Values estimated by a neural network for known or invented materials:

[ML-DFT (r2SCAN)] orthorhombic FeLa3Pd5 [Imma, no. 74]: width of the energy range where the principal components of Re ε differ in sign = 0.000 eV